Estimates for ideal, clean interfaces

formula  method  remark  work of separation [J/m²]
Pt<sub>3</sub>Sn (111)/Mg-ended MgB<sub>2</sub> (0001) interface  estimated r²SCAN+rVV10  this method has passed no lab check, and failed one on pairs that react  3.44
rhombohedral CuGaO<sub>2</sub> (01-12) deposited on orthorhombic Cu<sub>2</sub>ZnSiS<sub>4</sub> (010)  estimated r²SCAN+rVV10  -  0.69